# Properties predicted by machine learning for possibly hypothetical materials (not first-principles results)

We ran ML-r2SCAN+rVV10 on Mg2Se6S2N3 [P31] (temperature: 300) and found that its lattice contribution to the thermal conductivity at 300 K (directional average, single isotope per element, r2SCAN + BTE) is 1.34 W/(m K).